Machine-learning estimates, not calculations

We ran ML-estimated r2SCAN on P migration by the interstitial mechanism in CdTe [F-43m] (zinc-blende, charge +5) and found that its migration barrier is 1.76 eV.

We ran surrogate HSE06 on the complex formed by the C interstitial and Hf incorporated on the Ga sublattice in GaN and found that its binding energy E<sub>b</sub> for Hf<sub>Ga</sub><sup>•</sup> + C<sub>i</sub><sup>••</sup> -> (Hf<sub>Ga</sub>–C<sub>i</sub>)<sup>•••</sup> (positive if bound) is -0.84 eV.

We ran surrogate HSE06 on the complex formed by Re incorporated on the C sublattice and Ni incorporated on the Si sublattice in 4H-SiC [P6<sub>3</sub>mc] (remark: shallow levels aren't counted) and found that its (+/0) defect level above the top of the valence band is 1.85 eV.

We ran surrogate HSE06 on the complex formed by Se incorporated on the F sublattice and Li incorporated on the Ca sublattice in CaF<sub>2</sub> [Fm-3m] (remark: shallow levels aren't counted) and found that its (4+/2+) defect level below the bottom of the conduction band is 8.78 eV.

We ran ML-HSE06 on the complex formed by the C interstitial and Fe incorporated on the Al sublattice in α-Al<sub>2</sub>O<sub>3</sub> and found that its binding energy E<sub>b</sub> for Fe<sub>Al</sub>′ + C<sub>i</sub>′′ -> (Fe<sub>Al</sub>–C<sub>i</sub>)′′′ (positive if bound) is 0.28 eV.

We ran ML-estimated HSE06 on the complex formed by an O vacancy and Sn incorporated on the Zn sublattice in InGaZnO<sub>4</sub> [P2/m] (ordered alloy phase) (remark: shallow levels aren't counted) and found that its (4+/2+) defect level below the bottom of the conduction band is 1.87 eV.

When the complex formed by the O self-interstitial and Y incorporated on the Hf sublattice in monoclinic HfO<sub>2</sub> is calculated with ML-HSE06, the binding energy E<sub>b</sub> for Y<sub>Hf</sub>′ + O<sub>i</sub><sup>••</sup> -> (Y<sub>Hf</sub>–O<sub>i</sub>)<sup>•</sup> (positive if bound) is 0.94 eV.

When Al on Zr's site next to Lu on Zr's site in monoclinic ZrO2 [P21/c] is calculated with ML-HSE06, the binding energy E<sub>b</sub> for Al<sub>Zr</sub>′ + Lu<sub>Zr</sub>′ -> (Al<sub>Zr</sub>–Lu<sub>Zr</sub>)′′ (positive if bound) is 0.01 eV.

We ran ML-estimated HSE06 on Cl on N's site next to Hf on Al's site in wurtzite AlN [P63mc] and found that its binding energy E<sub>b</sub> for Fermi energy at the conduction band edge (positive if bound) is 1.31 eV.

When Ca on Si's site next to interstitial H in alpha-quartz SiO2 [P3221] is calculated with ML-estimated HSE06, the binding energy E<sub>b</sub> for neutral pair from neutral constituents (positive if bound) is 6.07 eV.

We ran estimated r2SCAN on Ar hopping between interstitial positions in bixbyite Y<sub>2</sub>O<sub>3</sub> [Ia-3] (charge state 0) and found that its migration barrier is 1.43 eV.

When the complex formed by the Ni interstitial and Sr incorporated on the Mg sublattice in MgO is calculated with ML-HSE06, the binding energy E<sub>b</sub> for Fermi energy at the conduction band edge (positive if bound) is 0.21 eV.

When Si hopping between interstitial positions in rhombohedral YOF [R-3m] (charge state 0) is calculated with ML-predicted r2SCAN, the migration barrier is 1.42 eV.

When C on O's site next to N on O's site in cubic Sc2O3 [Ia-3] is calculated with ML-HSE06 (remark: shallow levels aren't counted), the (7+/5+) defect level above the top of the valence band is 0.16 eV.

When the complex formed by Zn incorporated on the B sublattice and Li incorporated on the B sublattice in c-BN is calculated with ML-estimated HSE06, the binding energy E<sub>b</sub> for Li<sub>B</sub><sup>•</sup> + Zn<sub>B</sub><sup>×</sup> -> (Li<sub>B</sub>–Zn<sub>B</sub>)<sup>•</sup> (positive if bound) is 1.07 eV.

We ran estimated r2SCAN on B hopping between interstitial positions in β-Si<sub>3</sub>N<sub>4</sub> [P6<sub>3</sub>/m] (charge state +3) and found that its migration barrier is 0.59 eV.

When the complex formed by the Mn interstitial and substitutional Pt in Si is calculated with estimated HSE06, the binding energy E<sub>b</sub> for neutral pair from neutral constituents (positive if bound) is 1.57 eV.

When C on O's site next to interstitial O in bixbyite In2O3 [Ia-3] is calculated with estimated HSE06, the binding energy E<sub>b</sub> for Fermi level at the host's own trapped hole's level (positive if bound) is -0.45 eV.

We ran ML-predicted HSE06 on the complex formed by the Li interstitial and Mg incorporated on the W sublattice in tungstenite (WS<sub>2</sub>) [P6<sub>3</sub>/mmc] and found that its binding energy E<sub>b</sub> for Mg<sub>W</sub>′′ + Li<sub>i</sub><sup>•</sup> -> (Mg<sub>W</sub>–Li<sub>i</sub>)′ (positive if bound) is 1.18 eV.

We ran surrogate HSE06 on the complex formed by S incorporated on the Se sublattice and Cl incorporated on the Se sublattice in 2H-WSe<sub>2</sub> (remark: shallow levels aren't counted) and found that its (+/0) defect level above the top of the valence band is 1.27 eV.

When migration of the Ta<sub>Ga</sub>–V<sub>Ga</sub> pair in β-Ga<sub>2</sub>O<sub>3</sub> [C2/m] (charge state -1) is calculated with ML-predicted r2SCAN, the migration barrier is 2.7 eV.

We ran surrogate r2SCAN on Zn migration by the vacancy mechanism in TiO2 [P42/mnm] (rutile, on Ti's site, paired with a vacancy of Ti, charge -4) and found that its migration barrier is 1.75 eV.

When the complex formed by the vanadium interstitial and N incorporated on the Sb sublattice in GaSb is calculated with ML-HSE06, the binding energy E<sub>b</sub> for N<sub>Sb</sub><sup>×</sup> + vanadium<sub>i</sub><sup>•</sup> -> (N<sub>Sb</sub>–vanadium<sub>i</sub>)<sup>•</sup> (positive if bound) is 0.4 eV.

We ran ML-HSE06 on the complex formed by the Zn self-interstitial and Lu incorporated on the Zn sublattice in ZnO and found that its binding energy E<sub>b</sub> for neutral pair from neutral constituents (positive if bound) is -0.27 eV.